A fitted model's guesses for real and hypothetical materials (not first-principles results):

[ML-r2SCAN+rVV10] melt-quenched amorphous Ge12.4Zr12.1Ga7.3Hf2.8O65.5 (remark: a learned potential made the glass): density = 5.3 g/cm³
[ML-r2SCAN+rVV10] amorphous Al47Si34Ba19 oxynitride with 19% N (remark: a learned potential made the glass): density = 3.5 g/cm³
[ML-r2SCAN+rVV10] melt-quenched amorphous GeSbTe (atomic ratio Ge:Sb:Te = 6:19:75) (remark: a learned potential made the glass): density = 5.8 g/cm³
[ML-r2SCAN+rVV10] melt-quenched amorphous Zn22.6W10.5Ge2.6Al1.9O62.3 (remark: a learned potential made the glass): density = 5.8 g/cm³
[ML-r2SCAN+rVV10] amorphous Zn74Ge16W10 oxide (remark: a learned potential made the glass): density = 5.6 g/cm³
[ML-r2SCAN+rVV10] amorphous Mo69La28Al3 oxide (remark: a learned potential made the glass): density = 5.3 g/cm³
[ML-r2SCAN+rVV10] amorphous P63Zn37 oxide (remark: a learned potential made the glass): density = 3.2 g/cm³
[ML-r2SCAN+rVV10] amorphous Sr60Ag26W14 oxide (remark: a learned potential made the glass): density = 5.7 g/cm³
[ML-r2SCAN+rVV10] melt-quenched amorphous Hf23.2Zr13O46.6N17.2 (remark: a learned potential made the glass): density = 8.3 g/cm³
[ML-r2SCAN+rVV10] amorphous Zn68Sn22Se10 oxide (remark: a learned potential made the glass): density = 5.8 g/cm³
[ML-r2SCAN+rVV10] melt-quenched amorphous InAsSe (atomic ratio In:As:Se = 12:25:63) (remark: a learned potential made the glass): density = 4.8 g/cm³
[ML-r2SCAN+rVV10] amorphous Ge37As23Zn23Si17 oxide (remark: a learned potential made the glass): density = 4.0 g/cm³
[ML-r2SCAN+rVV10] amorphous Ga40Ge60 (remark: a learned potential made the glass): density = 5.5 g/cm³
[ML-r2SCAN+rVV10] melt-quenched amorphous Sn18.3Ti15O66.7 (remark: a learned potential made the glass): density = 5.5 g/cm³
[ML-r2SCAN+rVV10] amorphous Al81Ca19 oxide (remark: a learned potential made the glass): density = 3.0 g/cm³
[ML-r2SCAN+rVV10] amorphous Te73W19Zn8 oxide (remark: a learned potential made the glass): density = 5.8 g/cm³
[ML-r2SCAN+rVV10] melt-quenched amorphous Ta27.1La5.1Ba4O33.2N30.7 (remark: a learned potential made the glass): density = 8.1 g/cm³
[ML-r2SCAN+rVV10] melt-quenched amorphous Al28.5Mg5.5Nb5.1O60.9 (remark: a learned potential made the glass): density = 3.5 g/cm³
[ML-r2SCAN+rVV10] melt-quenched amorphous W18.3La10.7O71 (remark: a learned potential made the glass): density = 6.1 g/cm³
[ML-r2SCAN+rVV10] amorphous Hf67Si18Zr15 oxide (remark: a learned potential made the glass): density = 7.6 g/cm³
[ML-r2SCAN+rVV10] melt-quenched amorphous Ti15.7Ge9.8Al9.4O65.1 (remark: a learned potential made the glass): density = 3.8 g/cm³
[ML-r2SCAN+rVV10] melt-quenched amorphous AsTeSe (atomic ratio As:Te:Se = 14:69:17) (remark: a learned potential made the glass): density = 5.4 g/cm³
[ML-r2SCAN] amorphous Fe83Hf11Cr6 (remark: a learned potential made the glass): density = 8.8 g/cm³
[ML-r2SCAN+rVV10] melt-quenched amorphous Y13Nb12.7Hf7.7O66.6 (remark: a learned potential made the glass): density = 6.0 g/cm³
[ML-r2SCAN+rVV10] melt-quenched amorphous Ta21.7Ti4.9La2.5Pb1.5O69.4 (remark: a learned potential made the glass): density = 7.1 g/cm³
[ML-r2SCAN+rVV10] melt-quenched amorphous Mg18.4P11.3Ti7.9O62.4 (remark: a learned potential made the glass): density = 3.1 g/cm³
[ML-r2SCAN] a-GaCoCrB (atomic ratio Ga:Co:Cr:B = 39:32:8:21) (remark: a learned potential made the glass): density = 7.4 g/cm³
[ML-r2SCAN+rVV10] amorphous In72Sn20Mg8 oxide (remark: a learned potential made the glass): density = 6.6 g/cm³
[ML-r2SCAN+rVV10] melt-quenched amorphous Zr18.9Al13Hf7.5O36.9N23.6 (remark: a learned potential made the glass): density = 5.9 g/cm³
[ML-r2SCAN+rVV10] melt-quenched amorphous InGeSiTe (atomic ratio In:Ge:Si:Te = 13:32:17:38) (remark: a learned potential made the glass): density = 5.2 g/cm³
[ML-r2SCAN+rVV10] amorphous Mo86Si14 oxide (remark: a learned potential made the glass): density = 4.3 g/cm³
[ML-r2SCAN+rVV10] melt-quenched amorphous Si16.3B9.5Al6.4Ca5.7O62.1 (remark: a learned potential made the glass): density = 2.4 g/cm³